The (011) face of S5Sm2Ti [Pnma, #62] was studied in ML-RPBE, where its DFT-RPBE OH adsorption energy equals 0.3 eV. Within an ML model of the study of adsorption in HSE06 (starting from r2SCAN's structures), the (131) face of Al3Fe2Ru [Cmmm, #65] is found to have an E_ad of H using HSE06 of -0.7 eV. Within ML-RPBE, the (110) face of Ba2CeMnO5 [Cmc21, #36] is found to have an E_ads(O) from RPBE of 0.7 eV. The (110) surface of V11Cu4 [P42/mnm] was studied in an ML model of the study of adsorption in HSE06 (starting from r2SCAN's structures), where its OH adsorption energy (HSE06) equals -2.0 eV. Within an ML model of the study of adsorption in HSE06 (starting from r2SCAN's structures), the (0001) surface of Cu3GeO5 [P63/mmc] is found to have an E_ad of N using HSE06 of 2.9 eV. Within ML-RPBE, the (110) face of GePd2Sr [Pnma, #62] is found to have an E_ads(C) from RPBE of 3.3 eV. The (001) face of Cu7STl [P4/nmm, #129] was studied in ML-RPBE, where its E_ads(N) from RPBE equals 2.3 eV. Within ML-r2SCAN, the (103) surface of Zr4CoSi [I422] is found to have an energy of oxygen adsorption with the regularized-restored SCAN (r²SCAN) functional of -3.4 eV.